Estimates from a network trained on simulations (not calculations):

Calculations on GaHfSb₄ (P6/mmm) with ML-r2SCAN yield a sunlight absorbed by an opaque piece of 34.7 %. With ML-r²SCAN+rVV10, we obtain for Li4Se (I4/m) a sunlight absorbed by an opaque piece of 60.5 %. Calculations on IrYC (P4/mmm) with ML-r2SCAN yield a sunlight absorbed by an opaque piece of 44.0 %. Calculations on Rh₅Mo₄V (Pmmm) with ML-r2SCAN yield a sunlight absorbed by an opaque piece of 31.4 %.